Neural-network predictions (not simulated directly)

ML-r²SCAN gives cubic Y3InS6 (111) [Ia-3, no. 206] a specific surface energy of 0.50 J/m².

ML-r²SCAN with HSE06 band edges predicts that Mg on La's site in La2ScAlO6 [P21/c] (remark: further charges may be stable) has a (0/+) CTL above the VBM of 0.66 eV.

ML-r²SCAN predicts that orthorhombic CeZr18Si4 [Pmm2, no. 25] has an E_f of -0.32 eV atom⁻¹.

ML-r²SCAN with HSE06 band edges predicts that a F atom occupying a S lattice site in orthorhombic AgHg2BS4 [Pmn2_1, no. 31] (under the most favorable growth conditions for the defect) (remark: further charges may be stable) has a defect formation enthalpy with the Fermi energy at midgap of 0.51 eV.

ML-r²SCAN+rVV10 predicts that orthorhombic SrYAgSe3 [Pnma, no. 62] has a predicted band gap of 1.69 eV.

ML-r²SCAN gives tetragonal KNi4S3 [P4/mmm, no. 123] a room-temperature resistivity of 58 μΩ cm.

ML-r²SCAN+rVV10 predicts that amorphous Ni at 2.554 g/cm³ (remark: a learned potential made the glass) has a formation energy per atom (E_form) of 0.24 eV atom⁻¹.

ML-r²SCAN+rVV10 with HSE06 band edges gives the ScAl3(100) [Pm-3m]/In2Ge2O7(110) [C2/m] contact, lattice match 2 (remark: this method failed a lab check) a Schottky barrier to the conduction band of -0.22 eV.

ML-r²SCAN gives a dilute Re solute in Ag [P63/mmc] a solution energy E_sol (elemental solute reference) of 2.88 eV.

ML-r²SCAN+U gives triclinic Ca2InAl2HSi4BO16 [P-1, no. 2] an E_f of -3.00 eV atom⁻¹.

an ML model of the study of a defect (r²SCAN, against HSE06's band edges) gives a Mg atom occupying a Ga lattice site in Rh2O3(II)-type gallium oxide (remark: further charges may be stable) a defect formation energy E_f (E_F at midgap, most favorable chemical potentials) of 1.34 eV.

ML-r²SCAN gives a W2B contact on InAlP2(001) a γ_int of 1.63 J/m².

ML-r²SCAN+rVV10 predicts that bilayer MoAg2S4 (remark: this method failed a lab check) has a separation energy per unit area of 0.247 J/m².

ML-r²SCAN+rVV10 gives hexagonal Y3AgSiS7 [P6_3, no. 173] an average linear thermal expansivity at room temperature of 10.8 ×10⁻⁶ K⁻¹.

ML-r²SCAN gives TlBiFeRhO6 [P-1] a clamped-ion permittivity ε_∞ computed with the r2SCAN functional of 10.1.

ML-r²SCAN predicts that the (101) surface of Y2NbAl3 [Cmcm] has a workfunction of 3.65 eV.